Neural-network predictions for known or invented materials (not calculations)

Calculations on Ga3Fe2Sn5As5O30 [Cmm2] with ML-r²SCANh yield a low-frequency dielectric constant of 14.8.
With ML-r²SCANh, we obtain for ZnBaAs2O5 [No. 63] a low-frequency dielectric constant of 9.4.
Calculations on Ra2CoSi2O7 [C2/c] with ML-r²SCAN+U and HSE06 yield a low-frequency dielectric constant of 9.0.
With ML-r²SCAN and r²SCAN+rVV10, we obtain for PtSeI2 [No. 2] a low-frequency dielectric constant of 14.4.
Calculations on Mg5OS4 [No. 139] with ML-r²SCAN yield a low-frequency dielectric constant of 16.5.
With ML-HSE06, we obtain for InS2 [No. 113] a low-frequency dielectric constant of 11.1.
With ML-r²SCAN, we obtain for C18H32N8O6PtS4 [No. 2] a low-frequency dielectric constant of 4.62.
With ML-r²SCAN and r²SCAN+rVV10, we obtain for sulvanite-type TaCu3Te4 a low-frequency dielectric constant of 9.0.
Calculations on SnBeTl2Te4 [No. 121] with ML-r²SCAN+rVV10 yield a low-frequency dielectric constant of 29.4.
Calculations on Ag4Mg3SrP4 [No. 129] with ML-r²SCAN and HSE06 yield a low-frequency dielectric constant of 22.7.
Calculations on CaSi2O5 [Pmmn] with ML-r²SCAN yield a low-frequency dielectric constant of 7.8.
With ML-r²SCAN and r²SCAN+rVV10, we obtain for SrZn3S4 [Amm2] a low-frequency dielectric constant of 10.4.
With ML-r²SCAN, we obtain for Li2Ge3O7 [No. 12] a low-frequency dielectric constant of 10.1.
Calculations on SiSeTe [P21/c] with ML-r²SCAN+rVV10 yield a low-frequency dielectric constant of 7.7.
Calculations on Lu4Rb2C2O9 [No. 14] with ML-r²SCAN yield a low-frequency dielectric constant of 10.8.
With ML-r²SCAN+U and HSE06, we obtain for MoGaSr4O8 [No. 2] a low-frequency dielectric constant of 23.8.
Calculations on Na3AgBi4Se8O32 [P-1] with ML-r²SCAN yield a low-frequency dielectric constant of 17.3.
Calculations on AlDy3O6 [No. 36] with ML-r²SCANh yield a low-frequency dielectric constant of 12.7.
With ML-r²SCAN, we obtain for FeAgBa2S2Te2 [No. 115] a low-frequency dielectric constant of 15.4.
Calculations on Sr2InIrO6 [C2/m] with ML-PBEsol+U yield a low-frequency dielectric constant of 22.3.
With ML-r²SCAN+rVV10 and HSE06, we obtain for VSe4 [C2/c] a low-frequency dielectric constant of 8.7.
With ML-r²SCAN, we obtain for TaScO4 [No. 12] a low-frequency dielectric constant of 15.8.
Calculations on AgO2F2 [No. 137] with ML-r²SCAN and r²SCAN+rVV10 yield a low-frequency dielectric constant of 8.2.
Calculations on MoPb3O6 [No. 146] with ML-HSE06 yield a low-frequency dielectric constant of 34.4.
Calculations on IrSc2Ba3O9 [No. 164] with ML-r²SCAN and HSE06 yield a low-frequency dielectric constant of 27.3.
Calculations on ZrSeTe [P3m1] with ML-r²SCAN and r²SCAN+rVV10 yield a low-frequency dielectric constant of 35.8.
With ML-r²SCAN, we obtain for Fr2GeWO6 [No. 146] a low-frequency dielectric constant of 12.5.
With ML-r²SCANh, we obtain for Ir6Ba2O11N2 [No. 8] a low-frequency dielectric constant of 16.3.
Calculations on Sn7ZrO16 [F-43m] with ML-GGA-PBEsol yield a low-frequency dielectric constant of 11.7.
With ML-r²SCAN, we obtain for Zn2Si3Te2RuO16 [No. 2] a low-frequency dielectric constant of 10.6.
Calculations on MgHo2GeO6 [No. 29] with ML-HSE06 yield a low-frequency dielectric constant of 12.2.
With ML-r²SCANh, we obtain for CsHf6C2N4F21 [No. 8] a low-frequency dielectric constant of 7.5.